Task: estimate the ML-HSE result for K2Ta2V3PO16 (space group C2/c, monoclinic).
Answer: ε_inf 3.4

Q: What does ML-r2SCAN and r2SCAN+rVV10 give for (NH4)(N3O4) (space group P2/c, monoclinic)?
A: The ε_inf is 2.6.

Task: estimate the ML-r²SCAN result for IrCr on amorphous Al2O3 (remark: a learned potential made the glass).
Answer: rigid work of separation 2.1 J m-2

Task: estimate the ML model of the study of adsorption in HSE06+D4 (starting from r2SCAN+rVV10's structures) result for the (11-22) face of SbAl (space group P63/mmc, hexagonal).
Answer: HSE06+D4 adsorption energy of hydrogen -0.1 eV

Task: estimate the ML-r2SCAN+rVV10 result for K2SnSe3 (space group Cmce, orthorhombic).
Answer: hole effective mass m_p* 1.6 mₑ

Task: estimate the ML-r2SCAN+rVV10, quasi-harmonic to first order result for Sm4Te3 (space group R-3m, rhombohedral).
Answer: average linear CTE at 300 K (r2SCAN) 11 10⁻⁶/K

Task: estimate the ML-r2SCAN+U and HSE06 result for Mg2ScFeO6 (space group Fm-3m, cubic).
Answer: static dielectric constant 38

Q: What does ML-HSE06 + spin-orbit coupling give for the junction between Al0.4375Ga0.5625As and Al0.625Ga0.375As0.9375P0.0625 on GaAs(001) (remark: this method failed a lab check)?
A: The valence band step from Al0.625Ga0.375As0.9375P0.0625 to Al0.4375Ga0.5625As is 0.1 eV.

Q: What does ML-r²SCAN give for BNi6Pb (space group P4/mmm)?
A: The formation enthalpy is 0.0 eV/atom.

Q: What does ML-r2SCAN+rVV10 give for glassy Si0.88Nb0.12O1.254N0.537 (remark: a learned potential made the glass)?
A: The mass per unit volume is 2.9 g cm⁻³.

Task: estimate the ML-r²SCAN result for the (20-21) face of ordered Al0.75In0.25 (space group P63/mmc, hexagonal).
Answer: specific surface energy 0.7 J m-2

Q: What does ML-r²SCAN give for the (112) face of Mg3CdSeS3 (space group I41cd, tetragonal)?
A: The ionisation energy is 6.1 eV.

Q: What does ML-HSE06 + spin-orbit coupling give for AlSb/In0.8125Al0.1875As on In0.875Al0.125As(001) (remark: this method failed a lab check)?
A: The valence band step from In0.8125Al0.1875As to AlSb is 0.4 eV.

Q: What does ML-r2SCAN+rVV10 give for YH2Br (space group P-3m1) (remark: without LO-TO splitting)?
A: The highest Γ-point phonon frequency is 1274 cm-1.

Q: What does ML-r2SCAN and r2SCAN+rVV10 give for Ca2MgAs2 (space group Cmc21, orthorhombic)?
A: The ε_inf is 7.7.

Task: estimate the ML-r²SCAN result for the amorphous SiO2/HfO2 interface modified by an oxide layer of 75 at.% Ce and 25 at.% Y on a cation basis (remark: a learned potential made the glass; this method failed a lab check; the HfO2 is largely crystalline).
Answer: V_th shift -0.46 V

Task: estimate the ML-r2SCAN with HSE06's shift result for glassy (Al2O3)0.89(Y2O3)0.11 (remark: a learned potential made the glass; this method failed a lab check).
Answer: predicted optical band gap (Tauc) 5.8 eV

Q: What does ML-r²SCAN give for SrMgZn2In2 (space group P-3m1, trigonal)?
A: The formation enthalpy is -0.3 eV/atom.

Q: What does ML-r2SCAN+rVV10 give for the (20-1) face of TaS4 (space group C2/c, monoclinic) (from the bulk band edges)?
A: The ionisation energy is 4.7 eV.

Task: estimate the ML-HSE result for YCo(BO3)2 (space group C2/c, monoclinic).
Answer: ε_inf 4.2

Task: estimate the ML-r2SCAN+D4 result for Zr3S2 (space group P63/mmc).
Answer: incompressibility 138 GPa

Q: What does ML-r2SCAN+rVV10 with HSE06 band edges give for C2/m MgV2O6(001) on Fm-3m CaF2(111)?
A: The valence band step from CaF2 to MgV2O6 is 2.3 eV.

Task: estimate the ML-r2SCAN+rVV10 result for tetragonal KInTe2(100) covered by trigonal SrSb2O6(10-11) (remark: this method failed a lab check).
Answer: interfacial work of separation 0.6 J m-2

Q: What does ML-r2SCAN+U give for MnInF3 (space group P-1, triclinic)?
A: The formation enthalpy is -2.4 eV/atom.

Task: estimate the ML-r²SCAN result for Ba2Pd6Ag (space group P42/mnm, tetragonal).
Answer: ω_p 2.7 eV

Task: estimate the ML-r2SCAN+rVV10 result for glassy (SnO2)0.763(HfO2)0.206(In2O3)0.031 (remark: a learned potential made the glass).
Answer: elastic modulus (E) 132 GPa

Task: estimate the ML-r²SCAN result for Ti4Ge2C3 (space group P-3m1, trigonal).
Answer: incompressibility 180 GPa

Q: What does an ML model of a learned potential give for glassy (Al2O3)0.409(SiO2)0.54(Ta2O5)0.051?
A: The density (d) is 3.0 g cm⁻³.

Task: estimate the ML-r2SCAN+rVV10 result for Y6Mg2ZnNi3Se15 (space group P-6m2, hexagonal).
Answer: shear elastic modulus 28 GPa

Q: What does ML-HSE give for La2Co2Hf3Se12 (space group P-1, triclinic)?
A: The formation enthalpy is -1.4 eV/atom.

Task: estimate the ML model of the study of adsorption in HSE06 (starting from r2SCAN's structures) result for the (110) surface of Rh2InAs (space group Pmc21).
Answer: H adsorption energy (HSE06) -0.5 eV

Q: What does ML-GGA-PBEsol give for Y3P2 (space group Pnma, orthorhombic)?
A: The formation enthalpy is -1.4 eV/atom.